Surrogate-model predictions for possibly hypothetical materials:

compound  symmetry  method  predicted E_gap [eV]
strontium tin fluoride (SrSn2F11)  No. 65  ML-DFT (r2SCAN)  2.21
ScY2H3O3  No. 44  ML-DFT (r2SCAN)  3.41
intermetallic Ti3Rh2  No. 127  ML-DFT (r2SCAN)  0.00
intermetallic HfPd2Zn  No. 139  ML-DFT (r2SCAN)  0.00